Machine-learning estimates, not calculations

## interface between Ca (001) and MnP-type NiSi (011)
ML-r2SCAN+rVV10 results
remark: this method has passed no lab check, and failed one on pairs that react
work of separation W_sep: 2.4 J m-2

## P-3m1 PdTe2(0001) on C2/c LaNbO4(110)
ML-r2SCAN+rVV10 results
remark: this method failed a lab check: work of separation
work of separation W_sep: 0.5 J m-2

## AlB2-type YbSi2 (10-11)/orthorhombic Pd7Se4 (100) junction
ML-r2SCAN+rVV10 results
work of separation W_sep: 2.6 J m-2

## interface between Al3Sc (111) and β-NaFeO2-type LiGaO2 (100)
ML-r2SCAN+rVV10 results
remark: this method failed a lab check: a work of adhesion's change between two substrates
work of separation W_sep: 2.4 J m-2

## fcc Ni (110)/orthorhombic SrZrO3 (001) junction
ML-r2SCAN+rVV10 results
remark: this method failed a lab check: work of separation
work of separation W_sep: 2 J m-2

## cubic ThN (111)/tetragonal CuMnAs (001) junction
ML-r2SCAN+rVV10 results
work of separation W_sep: 3.1 J m-2

## Imma BaAg2(121) on Immm Rb2PtS2(011)
ML-r2SCAN+rVV10 results
remark: this method failed a lab check: work of separation
work of separation W_sep: 0.5 J m-2

## hexagonal Mg (0001)/rhombohedral Sr2NI (11-20) junction
ML-r2SCAN+rVV10 results
remark: this method failed a lab check: work of separation
work of separation W_sep: 0.7 J m-2

## orthorhombic VB (001)/orthorhombic Nb2B3 (010) junction
ML-r2SCAN+rVV10 results
work of separation W_sep: 4.6 J m-2

## P63/mmc Lu(0001) on Pm-3m LaCd(111)
ML-r2SCAN+rVV10 results
work of separation W_sep: 2 J m-2

## Pm-3m ZrRu(110) on Pmmn Cu3Al(100)
ML-r2SCAN+rVV10 results
work of separation W_sep: 3.8 J m-2

## cubic LaPb3 (110)/orthorhombic Si2N2O (110) junction
ML-r2SCAN+rVV10 results
remark: this method failed a lab check: work of separation
work of separation W_sep: 1.7 J m-2

## orthorhombic IrSi (101)/trigonal Ta2C (0001) junction
ML-r2SCAN+rVV10 results
work of separation W_sep: 4.9 J m-2

## cubic Y2O3 (110)/cubic Dy2O3 (110) junction
ML-r2SCAN+rVV10 results
work of separation W_sep: 2.9 J m-2

## fcc Pd (100)/orthorhombic NiGe (011) junction
ML-r2SCAN+rVV10 results
work of separation W_sep: 3.5 J m-2

## tetragonal Y2BiO2 (103)/rock-salt InTe (111) junction
ML-r2SCAN+rVV10 results
work of separation W_sep: 0.8 J m-2